Estimates, from a fitted model

For each compound: ML-estimated lattice parameter c [Angstrom]; ML-estimated enthalpy of formation [eV/atom]
Rb2V4O9 (P42/m) | 5.99 -2.5
TlHoF6 (R-3) | 10.75 -3.1
YHTi (P-62m) | 4.426 -0.42
In2CoAs2 (P63/mmc) | 13.10 -0.22
Gd0.76Ce0.24Ni3 (R-3m) | 22.84 -0.37
Mn0.88Cr2.12Au (P63/mmc) | 6.77 -0.07
RbCaCClO3 (P-62m) | 5.70 -2.4
ZrBe12 (I4/mmm) | 4.372 -0.20